Machine-learning estimates, not calculations

α-Al2O3 [R-3c], complex of a Ge atom occupying an Al site and Na replacing an Al atom by ML-predicted HSE06 => neutral-state association energy 5.57 eV
wurtzite GaN [P63mc], nearest-neighbour configuration of Li at an interstitial site and one Zr atom in place of a host Ga atom by ML-predicted HSE06 => fixed-charge binding energy for Zr_Ga(+1) + Li_i(+1) → Zr_Ga–Li_i(+2) -0.37 eV
monoclinic HfO2 [P21/c], nearest-neighbor pair of N substituting for O and Lu on the Hf site by surrogate HSE06 => association energy for Lu_Hf(-1) + N_O(+2) → Lu_Hf–N_O(+1) 0.68 eV
4H-SiC, Cl on Si's site next to interstitial N by ML-predicted HSE06 => binding energy at E_F = mid-gap 2.53 eV